Surrogate-model predictions

ML-HSE06 gives a nearest-neighbor pair of a missing Hf atom and a W atom occupying a Hf site in polar orthorhombic HfO2 (remark: shallow levels aren't counted) a ε(+1/0) − E_V of 1.54 eV. ML-estimated HSE06 gives the Be_Si-Ga_Si pair in zinc-blende SiGe (an ordered alloy) a binding energy of the pair in charge state -3 of -0.62 eV. estimated HSE06 gives C substituting for O next to Na replacing an Al atom in theta-Al2O3 (remark: shallow levels aren't counted) a +4/+3 level relative to the VBM of 1.26 eV. surrogate HSE06 predicts that Na at an interstitial site as a nearest neighbour of the Se_As substitutional defect in zinc-blende GaAs has an association energy for Se_As(+1) + Na_i(+1) → Se_As–Na_i(+2) of -0.4 eV. surrogate HSE06 predicts that N on Si's site next to interstitial Li in silicon (remark: shallow levels aren't counted) has a transition level above valence band (+1/0) of 0.01 eV. ML-estimated HSE06 predicts that the As_La-Nb_La complex in hexagonal La2O3 has an energy released by the reaction As_La(-2) + Nb_La(+1) → As_La–Nb_La(-1) of 0.92 eV. ML-predicted HSE06 gives a complex of a Zn atom occupying a Ga site and a Ni interstitial in wurtzite GaN (remark: shallow levels aren't counted) a ε(0/-1) above the valence band maximum of 2.48 eV. ML-predicted r2SCAN predicts that interstitial Mo atoms in charge state +1 in ZnO (wurtzite) has a rate-limiting migration barrier of 0.92 eV.